RhSr3B4 in C2/m
functional: ML-r2SCAN
energy of the lowest plasmon mode: 10.2 eV

Na3Sr3Mg3GaAs6 in P312
functional: ML-r2SCAN+rVV10 shifted to the HSE06 gap
n_⊥c (λ = 589 nm): 3.31

Ta2Pr2O7I2 in P-3
functional: ML-r2SCAN
elastic tensor component C11: 176 GPa

amorphous zirconium-nitrogen (93 at.% Zr and 7 at.% N, 2.580 g/cm3)
functional: ML-r2SCAN+rVV10
remark: a learned potential made the glass; the potential biases the coordination
average coordination number Z: 9.0

Ca2InVO6 in C2/c, at 300 K
functional: ML-r2SCAN
Wigner coherence term as a percentage of total κ_L: 26.0

BBi2O4Cl in P4/mmm, (114) slab, from the bulk band edges
functional: ML-r2SCAN
electron affinity: 3.87 eV

Ca2FeAl2Ge4GaO16 in P-1
functional: ML-r2SCAN+U shifted to the HSE06 gap
direct contribution to the absorption coefficient at 589 nm: 0.0 per μm

Au3Cd4Sc4S4 in Pbam
functional: ML-r2SCAN
maximum plasma frequency: 4.07 eV

Bi2Ag37 in C2/m
functional: ML-r2SCAN
volume: 18.0 A^3/atom

Pt2Se in Pnma
functional: ML-r2SCAN
electrical resistivity times electron MFP: 19.0 ×10⁻¹⁶ Ω m²

Mo2Rh in P63/mmc
functional: ML-r2SCAN
daylight transmission at 10 nm thickness: 10.2 %

Al2AuPt2 in C2/m
functional: ML-r2SCAN
imaginary part of the interband dielectric function at 5 eV: 6.93